YGaSe3 in R3m / ML-HSE06 / estimated band gap: 1.15 eV
a-HfSiO4 covered by largely disordered Au3Ir, with 2 interfacial O atoms per nm² / ML-r2SCAN (remark: a learned potential made the glass; this method failed a lab check) / effective work function of the metal on the dielectric: 5.95 eV
rock salt-structured TiC(001) covered by CuZn(110) / ML-r2SCAN+rVV10 (remark: this method failed a lab check) / work of separation (WoS): 2.17 J/m2
CdF2(111) covered by Nb3Al2C(110) / ML-r2SCAN+rVV10 with HSE06 band edges (remark: this method failed a lab check) / n-type SBH: 0.19 eV
Zn3Cd3Cu4Hg4Ge3O22 in P-1, triclinic / ML-r2SCAN / mh*: 5.9 m_e
Cu3Au(111) on Nb2O5(100) (B-type pentoxide structure) / ML-r2SCAN+rVV10 with HSE06 band edges / n-type SBH: 0.33 eV
amorphous Co79Li7Si14 / ML-r2SCAN (remark: a learned potential made the glass) / ΔE_form: -0.02 eV atom⁻¹
Ti2ReFe3Si2 in C2/m, monoclinic / ML-r2SCAN / formation energy: -0.44 eV atom⁻¹